Machine-learning estimates, not calculations

Q: What does estimated HSE06 give for F substituting for O adjacent to the Li interstitial in HfO2 (Pca21) (remark: shallow levels aren't counted)?
A: The -3/-4 ionization level above the VBM is 5.99 eV.

Q: What does surrogate HSE06 give for a complex of a B_Be substitution and rhenium on the beryllium site in wurtzite BeO?
A: The stabilization energy of the pair in B_Be(-3) + Re_Be(-1) → B_Be–Re_Be(-4) is 1.32 eV.

Q: What does surrogate HSE06 give for one W atom in place of a host Zn atom adjacent to a single W atom replacing Zn in zinc-blende ZnSe (remark: shallow levels aren't counted)?
A: The energy of the +2/+1 transition above the valence band top is 1.27 eV.

Task: estimate the ML-HSE06 result for the Se_As-Na_i pair in zinc-blende GaAs (F-43m).
Answer: binding energy with pair and constituents neutral -0.06 eV

Q: What does ML-estimated HSE06 give for gallium at a boron site paired with magnesium on the boron site in bulk hexagonal BN?
A: The binding energy (positive if they attract) (between neutral defects) is 0.5 eV.

Task: estimate the ML-estimated HSE06 result for a complex of the F_O substitutional defect and the K interstitial at nearest-neighbour separation in α-Al2O3.
Answer: Fermi-level-dependent binding energy at the conduction band's bottom 1.42 eV

Q: What does ML-HSE06 give for the first-neighbour pair formed by one Sc atom in place of a host Si atom and an extra O atom between lattice sites in α-quartz SiO2 (remark: shallow levels aren't counted)?
A: The -2/-3 ionization level above the VBM is 5.1 eV.

Q: What does surrogate HSE06 give for arsenic replacing a zirconium atom paired with a Cu_i interstitial in monoclinic ZrO2?
A: The binding energy of the +2 complex is 0.44 eV.